cubic CsF (Pm$\bar{3}$m, cubic) by ML-r2SCAN+rVV10 → predicted direct band gap 6.84 eV
BaMg11Ta (C2/m) by ML-DFT (r2SCAN) → ε″ (interband, 1.25 eV) 40.8
In$_{0.6875}$Al$_{0.125}$Ga$_{0.1875}$As$_{0.1875}$P$_{0.8125}$/AlAs$_{0.5625}$Sb$_{0.4375}$ interface grown on ZnSe(001) by ML-HSE06+SOC → predicted band gap E$_g$ of AlAs$_{0.5625}$Sb$_{0.4375}$ 1.18 eV
tetragonal NaCuIn$_2$S$_4$ (I$\bar{4}$, tetragonal) by ML-r2SCAN+SOC → bandgap (r2SCAN, SOC included) 0.89 eV